# Surrogate-model predictions for possibly hypothetical materials (not first-principles results)

When BiCrGeO5 [Fmm2] is calculated with ML-r²SCAN+U, the hole mass is 4.2 m_e.
When BiIrO3 [P6_322] is calculated with ML-r2SCAN, the hole mass is 1.02 m_e.
When KGe3P3 [Pbam] is calculated with ML-r²SCAN+rVV10, the hole mass is 0.88 m_e.
When LiGa3AsPS2 [P21212] is calculated with ML-r2SCAN, the hole mass is 0.62 m_e.
When NpH3 (neptunium trihydride) [Cmc2_1] is calculated with ML-r2SCAN, the hole mass is 6.0 m_e.
We ran ML-r²SCAN+U on Sr2La2BFeO8 [Pm] and found that its hole mass is 3.07 m_e.
When Sn3O3N2 [Cmcm] is calculated with ML-r2SCAN, the hole mass is 1.64 m_e.
When CuMoO3 [Pbcm] is calculated with ML-r²SCAN+U, the hole mass is 2.22 m_e.
We ran ML-r²SCAN+rVV10 on KPuCl6 [R-3] and found that its hole mass is 8.5 m_e.
When NaGdTiIn4Ru2O14 [P2_1] is calculated with ML-r2SCAN, the hole mass is 4.7 m_e.
When Ba2CrO4 [P2_1/c] is calculated with ML-r²SCAN+U, the hole mass is 11.4 m_e.
When PbNiCr2O8 [P-3m1] is calculated with ML-r2SCAN, the hole mass is 2.40 m_e.